Within ML-DFT (r2SCAN), Mn2Ir (I4/mcm) is found to have an electron-phonon resistivity at 300 K of 37.9 μΩ cm.

Co4MnSc (F-43m) was studied in ML-PBEsol with spin–orbit coupling, where its electron-phonon resistivity at 300 K equals 25.6 μΩ cm.

Within ML-PBEsol with spin–orbit coupling, Pd2Sn2Zn2AlTi (P4mm) is found to have an electron-phonon resistivity at 300 K of 28.0 μΩ cm.

RhW5Nb6 (Immm) was studied in ML-DFT (PBEsol), where its electron-phonon resistivity at 300 K equals 9.8 μΩ cm.

SrCuSi (P213) was studied in ML-DFT (r2SCAN), where its electron-phonon resistivity at 300 K equals 49 μΩ cm.

Within ML-DFT (PBEsol), Pd2Mo (Immm) is found to have an electron-phonon resistivity at 300 K of 12.7 μΩ cm.

Within ML-DFT (PBEsol), Cr3HfC4 (Pm-3m) is found to have an electron-phonon resistivity at 300 K of 70 μΩ cm.

Within ML-DFT (PBEsol), BaLa2Zn6 (Pm-3m) is found to have an electron-phonon resistivity at 300 K of 79 μΩ cm.

NaAlP (P-3m1) was studied in ML-DFT (r2SCAN), where its electron-phonon resistivity at 300 K equals 35.7 μΩ cm.

Cu2LiS2 (P-4m2) was studied in ML-DFT (r2SCAN), where its electron-phonon resistivity at 300 K equals 33.2 μΩ cm.

RhGaAc2C6 (I4/mmm) was studied in ML-DFT (PBEsol), where its electron-phonon resistivity at 300 K equals 32.5 μΩ cm.

HfV2Se6 (P-1) was studied in ML-DFT (r2SCAN), where its electron-phonon resistivity at 300 K equals 156 μΩ cm.